Estimates, from a fitted model

For each compound: ML-estimated bulk modulus [gigapascals]; ML-estimated Debye temperature [kelvin]; ML-estimated melting temperature [kelvin]; ML-estimated modulus of rigidity [GPa]; ML-estimated linear thermal expansion coefficient [10⁻⁶/K]
tetragonal CoClF (P4/nmm): 42.7, 282, 1000, 19.8, 17.2
Ba2PtCl6O18: 24.3, 212, 590, 10.6, 34.0
BaCe0.82Y0.18O2.925: 106, 371, 2100, 53, 9.0
La0.7Dy0.3: 30.9, 150, 1200, 16.1, 8.4
monoclinic InAsN (P2_1/c): 78, 290, 1200, 38.3, 7.6
Sr(NiSb3)4: 81, 258, 1100, 42.6, 13.0
Sb1.62Cr0.38Te3: 36.8, 169, 870, 19.1, 16.4
Fe2.46Al0.2755Ga0.0145O4: 203, 582, 1700, 72, 9.3
Ba3Fe2F12: 48.5, 297, 1100, 24.0, 15.8
Ti5.108Ge2.165Al0.7125Cu0.0145: 126, 453, 2000, 76, 11.1
CsP: 16.4, 144, 910, 7.5, 29.9
Zn0.49Fe0.51Se: 52, 236, 1400, 22.0, 9.5
TiW2: 245, 363, 2800, 101, 5.5
ClO3: 10.4, 206, 220, 6.5, 48.3
Ti0.75V0.25C0.98: 254, 916, 3000, 199, 8.3
TaW: 252, 297, 3400, 93, 6.1
SrMgAlAsF4: 67, 409, 1400, 40.8, 14.9
Er0.94Dy0.06VO4: 138, 421, 2000, 54, 4.6
Fe0.04Mn0.96Pd: 136, 347, 1700, 68, 12.6
YbLi: 17.8, 161, 750, 9.0, 28.1
Zn0.97Pt0.03: 84, 332, 790, 41.7, 24.7
GdLa(BiO3)2: 84, 284, 1600, 39.8, 11.9
Zr(CoO2)2: 166, 476, 2000, 60, 9.3
MoTaTe: 77, 214, 1900, 38.9, 9.0
Ba6Cr2Pd3Br6Cl18: 26.5, 172, 810, 10.2, 21.9
Sm2Ir2S7: 112, 312, 1700, 53, 9.6
BrH4NO6P4: 18.3, 275, 480, 11.1, 25.1
VSi3N4: 196, 850, 2200, 135, 5.8
CeIn5Ir0.8Zn0.2: 80, 219, 1400, 39.6, 14.8
FeHS2: 39.6, 281, 900, 16.3, 14.3
Ce5Ge2Pd2: 55, 183, 1300, 22.0, 13.8
In0.539Nb2.7P0.3Te4: 73, 212, 1600, 35.2, 11.3